Surrogate-model predictions for possibly hypothetical materials (not calculations).

an OsAl$_{2}$(001)/CuInTe$_{2}$(001) junction was studied in ML-r²SCAN+rVV10, where its dipole-induced potential shift at the interface equals -1.97 eV.

Within ML-r²SCAN+rVV10, a rhombohedral Ga$_{2}$O$_{3}$(01-12)/CdZnTe$_{2}$(112) [zincblende (110)] junction is found to have a dipole-induced potential shift at the interface of -0.25 eV.

a NaInSe$_{2}$(10-11)/SnF$_{3}$(110) junction was studied in ML-r²SCAN+rVV10, where its dipole-induced potential shift at the interface equals -0.92 eV.

a ThNiSn(110)/rhombohedral Al$_{2}$O$_{3}$(01-12) junction was studied in ML-r²SCAN+rVV10, where its dipole-induced potential shift at the interface equals -0.04 eV.